Sn7Y4Gd28GeS24 (space group R-3m, no. 166) / ML-HSE06 / predicted band-gap energy: 0.00 eV
SrTeO2(SeO3)2 (space group P-1) / ML-HSE06+D3 / predicted band-gap energy: 4.44 eV
Mo4TaBa5O9F21 (space group P1, no. 1) / ML-DD-r2SCANH / predicted band-gap energy: 7.34 eV
Li5AsO5 (space group C2/m, no. 12) / ML-HSE06 / predicted band-gap energy: 4.73 eV
AlH7O9 (space group P21/c, no. 14) / ML-HSE06 / predicted band-gap energy: 5.99 eV
Cr10H18Cl2CoN6 (space group P-1) / ML-HSE06 / predicted band-gap energy: 1.46 eV
Cd3LiNa7Ge2Cl18 (space group P63/mcm, no. 193) / ML-HSE06 / predicted band-gap energy: 4.21 eV
AlRhMg2 (space group Fm-3m, no. 225) / ML-HSE06 / predicted band-gap energy: 0.00 eV
cadmium zirconate (space group R-3, no. 148) / ML-HSE06 / predicted band-gap energy: 4.85 eV
PdTlF4 (space group C2/c, no. 15) / ML-HSE06 / predicted band-gap energy: 1.97 eV
AcNaP2S6 (space group P-1, no. 2) / ML-DD-RSH-CAM with spin-orbit coupling / predicted band-gap energy: 4.48 eV
SnCr3Na3O8 (space group R-3m, no. 166) / ML-HSE06 / predicted band-gap energy: 4.58 eV
Cu3NiO6 (space group Ibca) / ML-HSE06 / predicted band-gap energy: 0.38 eV
AlZn2LiO4 (space group Pmn21, no. 31) / ML-HSE06 / predicted band-gap energy: 4.44 eV
RhAsP (space group P21/c, no. 14) / ML-HSE06 / predicted band-gap energy: 0.85 eV
CdNa2Si2Po2B32Se36 (space group Cc, no. 9) / ML-HSE06 / predicted band-gap energy: 1.90 eV